ZnBi2S4 in C2/m / ML-r2SCAN+rVV10 / vibrational zero-point energy 30 meV per atom
Ti3Ni4Al2 in I4/mmm / ML-r2SCAN meta-GGA / vibrational zero-point energy 38 meV per atom
TiRu2 in P6222 / ML-r2SCAN meta-GGA / vibrational zero-point energy 33 meV per atom
Si5Ge5Te6Se4 in Pm / ML-r2SCAN meta-GGA / vibrational zero-point energy 28 meV per atom
K2Sb3 in Pbcn / ML-r2SCAN+rVV10 / vibrational zero-point energy 18 meV per atom
Sn3Te2PtO10 in P1 / ML-r2SCAN+rVV10 / vibrational zero-point energy 62 meV per atom
Ag2InBTe4 in I-4 / ML-r2SCAN meta-GGA / vibrational zero-point energy 28 meV per atom
Sr3Ga2As4 in Pnna / ML-r2SCAN meta-GGA / vibrational zero-point energy 25 meV per atom
La2MgSNF3 in C2/m / ML-r2SCAN meta-GGA / vibrational zero-point energy 47 meV per atom
Ba2PtZrO6 in Fm-3m / ML-r2SCAN meta-GGA / vibrational zero-point energy 57 meV per atom
HgCrYS4 in Imma / ML-r2SCAN meta-GGA / vibrational zero-point energy 37 meV per atom
Y2Mo3O12 in P-1 / ML-r2SCAN meta-GGA / vibrational zero-point energy 71 meV per atom
K2MgRuF8 in P-1 / ML-r2SCAN meta-GGA / vibrational zero-point energy 49 meV per atom
MgMnF6 in R-3 / ML-r2SCAN+U / vibrational zero-point energy 63 meV per atom
LaMnGe in F-43m / ML-r2SCAN meta-GGA / vibrational zero-point energy 24 meV per atom
Ga2TeAs2Os3S5 in P4/mmm / ML-r2SCAN+rVV10 / vibrational zero-point energy 42 meV per atom
YTaPt2Sn2 in P4/ncc / ML-r2SCAN+rVV10 / vibrational zero-point energy 26 meV per atom
Hf2In4GeSe4S9 in C2/c / ML-r2SCAN meta-GGA / vibrational zero-point energy 33 meV per atom
KNa6(BO3)2F in Pnma / ML-r2SCAN meta-GGA / vibrational zero-point energy 70 meV per atom
Fe45Rh2Au6 in I4/mmm / ML-r2SCAN meta-GGA / vibrational zero-point energy 35 meV per atom
strontium sulfate in Pnma / ML-r2SCAN meta-GGA / vibrational zero-point energy 88 meV per atom
ZnNi2Te3 in P-3m1 / ML-r2SCAN+rVV10 / vibrational zero-point energy 24 meV per atom
Ti3CoGe6C in Cmcm / ML-r2SCAN meta-GGA / vibrational zero-point energy 42 meV per atom
CaY4S7 in Cm / ML-r2SCAN meta-GGA / vibrational zero-point energy 36 meV per atom
Mn15Ir in Pm-3m / ML-r2SCAN meta-GGA / vibrational zero-point energy 33 meV per atom
Sr2NH in R-3m / ML-r2SCAN+rVV10 / vibrational zero-point energy 57 meV per atom
Ag2CdCS4 in Pmn21 / ML-r2SCAN meta-GGA / vibrational zero-point energy 45 meV per atom
Be2Sn2As3P in C2 / ML-r2SCAN+rVV10 / vibrational zero-point energy 47 meV per atom
Li6S7 in P21/m / ML-r2SCAN meta-GGA / vibrational zero-point energy 46 meV per atom
AuSbO4 in C2/c / ML-r2SCAN meta-GGA / vibrational zero-point energy 71 meV per atom
Zn10V3O12(PO4)3F2 in P-6 / ML-r2SCAN meta-GGA / vibrational zero-point energy 75 meV per atom
Ba2AgSb in Fm-3m / ML-r2SCAN+rVV10 / vibrational zero-point energy 13 meV per atom